Crystal; Method; Predicted second layer's gap [eV]
AlP0.75Sb0.25/MgS0.875Te0.125 on GaAs(001); ML-HSE06 + spin-orbit coupling; 3.39
Ge0.28125Si0.71875/zinc selenide heterojunction grown on Ge(110); ML-HSE06 + spin-orbit coupling; 2.25
germanium/Ga0.4375Al0.5625P heterojunction grown on Ge(110); ML-HSE06 + spin-orbit coupling; 1.96
AlSb0.3125As0.6875/MgTe0.375Se0.625 heterojunction grown on InP(001); ML-HSE06 + spin-orbit coupling; 2.59